Machine-learning estimates, not calculations

We ran ML-estimated r2SCAN+rVV10 on Zn(0001) on top of Sr-terminated SrZrO$_3$(010) (remark: this method failed a lab check: a work of adhesion's change between two substrates) and found that its interfacial cleavage energy is 0.9 J m⁻².
When monoclinic ZnV$_2$O$_6$(001) deposited on orthorhombic Cu$_2$CdGeS$_4$(010) is calculated with ML-estimated r2SCAN+rVV10, the work of separation (WoS) is 0.3 J m⁻².